film of crystalline W3Nb on a-ZrO2
functional: ML-r2SCAN
remark: a learned potential made the glass; this method failed a lab check
effective work function: 3.9 eV

film of largely disordered AlNi on a-Al2O3, with 4.5 O/nm² at the interface
functional: ML-r2SCAN
remark: a learned potential made the glass; this method failed a lab check
effective work function: 4.1 eV